Estimated by a model fitted to DFT

We ran surrogate r2SCAN+rVV10 on a film of tetragonal Ti5Te4 (110) on orthorhombic SrH2 (100) (remark: this method failed a lab check: work of separation) and found that its work per unit area to separate the interface into two free surfaces is 1 J/m^2. We ran surrogate r2SCAN+rVV10 on a film of L12 Ni3Si (110) on B2 SmRh (111) and found that its work per unit area to separate the interface into two free surfaces is 3.7 J/m^2. When P63/mmc Ti2AlC(0001) on C2/m Ca3V2O8(201) is calculated with surrogate r2SCAN+rVV10 (remark: this method failed a lab check: work of separation), the work per unit area to separate the interface into two free surfaces is 2.6 J/m^2.